1. triclinic Na$_{3}$Li(C$_{2}$O$_{4}$)$_{2}$ (P1, #1), interchange of one C atom and one Li atom, charge: 0: ML-r2SCAN formation energy of a pair of neighbouring anti-site defects 3.4 eV
2. CoSn$_{2}$(110) contact to BaZnOS(010): ML-r2SCAN+rVV10 with HSE06 band edges (remark: this method failed a lab check) n-type barrier height 0.9 eV
3. Cu(111)/1L SnSe contact: ML-r2SCAN+rVV10 with HSE06 band edges (remark: this method failed a lab check) n-type barrier height 0.7 eV
4. monoclinic Gd$_{3}$RuO$_{6}$ (P2$_{1}$/c, #14): ML-r2SCAN electronic part of the relative permittivity at the r²SCAN level 5.7
5. triclinic C$_{3}$H$_{11}$ClBrOP (P-1, #2): ML-r2SCAN+rVV10 shear modulus 4.6 GPa
6. Mg$_{0.3125}$Zn$_{0.6875}$O/Al$_{0.9375}$Ga$_{0.0625}$N interface on Al$_{0.0625}$Ga$_{0.9375}$N(0001): ML-HSE06 + spin-orbit coupling (remark: this method failed a lab check) conduction band offset (second layer relative to the first layer) 1.2 eV
7. K$_{2}$S(111)/BaZnO$_{2}$(01-12) stack: ML-r2SCAN+rVV10 with HSE06 band edges valence band offset (film relative to the substrate) 0.5 eV
8. orthorhombic Ca$_{7}$LaIn$_{2}$P$_{8}$(021) slab (Cmm2, #35): ML-r2SCAN E$_{vac}$ − E$_{F}$ 3.7 eV